Neural-network predictions for known or invented materials.

1. Pna21 MgGeN2(010) on Ima2 Sr2In2O5(100): ML-r²SCAN+rVV10 with HSE06 band edges band offset VBM(film) − VBM(substrate) -0.8 eV
2. calcium arsenate (0001) surface in R-3m: ML-r²SCAN+rVV10 specific surface energy 0.9 J/m2
3. GeS(001) (Pnma) deposited on MgH2(110) (P4_2/mnm): ML-r²SCAN+rVV10 with HSE06 band edges band offset VBM(film) − VBM(substrate) 2.2 eV
4. amorphous Ba0.43Ca0.42Hf0.15Ox: ML-r²SCAN with HSE06's shift (remark: a learned potential made the glass; this method failed a lab check) estimated optical band gap (Tauc) 4.3 eV
5. LiAs3 in P1: ML-LAK estimated energy gap 0.9 eV
6. MgSc4Fe3Co4Pt3 in I4/mmm: ML-DFT (r2SCAN) enthalpy of formation -0.5 eV per atom
7. amorphous InSiSnOx (In:Si:Sn = 86:10:4): ML-r²SCAN+rVV10 (remark: a learned potential made the glass) mass density (ρ) 6.5 g/cm3
8. PrGaCuNiO5 in P-1: ML-DFT (r2SCAN) effective mass of electrons 2.7 m_0